ML-r²SCAN predicts that LaPd₃Si₂ (C2/m) has a G of 48 GPa.
ML-r²SCAN predicts that La₃AsO₆ (Pnma) (temperature: 300) has an average LTC at room temperature excluding isotope scattering, from r2SCAN Boltzmann transport calculations of 1.9 W/mK.
ML-r2SCAN with HSE06 band edges gives Y5Si3 on β-Ga2O3(001) (remark: this method failed a lab check) an electron Schottky barrier of -0.1 eV.
ML-r2SCAN+rVV10 predicts that VTa6Cl19 (Pmma) has a hole mass of 6 m_0.